Estimates, from a fitted model

For each compound: ML-estimated unit-cell parameter c [Å]; ML-estimated thermal conductivity [W m⁻¹ K⁻¹]; ML-estimated hardness [HV]; ML-estimated atomic volume [Å³]
GdPr4Si4 (space group P41212), 8.52 1.89 440 25.4
CrZnO4 (space group I41/amd), 7.47 3.78 541 12.38
Ti4.9235Co0.1005Si2.52Al0.456 (space group P63/mcm), 5.42 9.3 1300 15.57
Li0.06InN0.94 (space group P63mc), 8.02 33.8 800 15.30
CeCoSn5 (space group P4/mmm), 9.31 16.9 250 23.7
H4INOPd6 (space group I41/a), 6.65 5.6 330 12.63
ZrSiMn (space group P4/nmm), 4.760 6.8 1100 15.84
K2Li4SO6 (space group P-3m1), 7.23 1.45 190 12.54